Surrogate-model predictions for known or invented materials

formula  method  remark  result
interface of Al0.9375Ga0.0625As0.8125P0.1875 with Ga0.125Al0.875As, coherently strained to (110)-oriented GaAs  ML-HSE06+SOC  this method failed a lab check  valence-band offset (Al0.9375Ga0.0625As0.8125P0.1875 minus Al0.875Ga0.125As) -0.11 eV
interface of GaSb0.5P0.5 with Al0.5Ga0.5As0.5Sb0.5, coherently strained to (001)-oriented GaAs  ML-HSE06+SOC  this method failed a lab check  valence-band offset (GaP0.5Sb0.5 minus Al0.5Ga0.5As0.5Sb0.5) 0.00 eV
interface of In0.3125Ga0.6875As0.75Sb0.25 with InP0.875As0.125, coherently strained to (001)-oriented GaAs  ML-HSE06+SOC  this method failed a lab check  valence-band offset (In0.3125Ga0.6875As0.75Sb0.25 minus InAs0.125P0.875) 0.71 eV
interface of In0.4375Al0.375Ga0.1875As with Zn0.5625Cd0.3125Mg0.125S0.3125Se0.6875, coherently strained to (001)-oriented GaAs  ML-HSE06+SOC  this method failed a lab check  valence-band offset (In0.4375Al0.375Ga0.1875As minus Zn0.5625Cd0.3125Mg0.125S0.3125Se0.6875) 1.05 eV
AlAs/AlSb on CdS(001)  ML-HSE06+SOC  this method failed a lab check  valence-band offset (AlAs minus AlSb) -0.91 eV
interface of InN with Zn0.875Mg0.125O, coherently strained to (10−10)-oriented In0.125Al0.875N  ML-HSE06+SOC  this method failed a lab check  valence-band offset (InN minus Mg0.125Zn0.875O) 0.84 eV
interface of In0.4375Ga0.5625As0.375Sb0.625 with CdSe0.4375S0.5625, coherently strained to (001)-oriented ZnTe  ML-HSE06+SOC  this method failed a lab check  valence-band offset (In0.4375Ga0.5625As0.375Sb0.625 minus CdS0.5625Se0.4375) 1.50 eV
ZnSe/In0.125Al0.6875Ga0.1875As0.375P0.625 on In0.375Al0.625As(001)  ML-HSE06+SOC  this method failed a lab check  valence-band offset (ZnSe minus In0.125Al0.6875Ga0.1875As0.375P0.625) -0.37 eV
interface of InP0.8125As0.1875 with InAs, coherently strained to (001)-oriented Cd0.125Mg0.875Se0.5Te0.5  ML-HSE06+SOC  this method failed a lab check  valence-band offset (InAs0.1875P0.8125 minus InAs) -0.17 eV
interface of Ga0.1875In0.8125As with Zn0.375Cd0.625S0.9375Se0.0625, coherently strained to (001)-oriented GaAs  ML-HSE06+SOC  this method failed a lab check  valence-band offset (In0.8125Ga0.1875As minus Zn0.375Cd0.625S0.9375Se0.0625) 1.60 eV
interface of In0.3125Ga0.6875As0.875P0.125 with Al0.875Ga0.125As0.8125Sb0.1875, coherently strained to (110)-oriented InP  ML-HSE06+SOC  this method failed a lab check  valence-band offset (In0.3125Ga0.6875As0.875P0.125 minus Al0.875Ga0.125As0.8125Sb0.1875) 0.19 eV
AlAs0.6875P0.3125/Al0.4375Ga0.5625As on Si0.5Ge0.5(001)  ML-HSE06+SOC  this method failed a lab check  valence-band offset (AlAs0.6875P0.3125 minus Al0.4375Ga0.5625As) -0.51 eV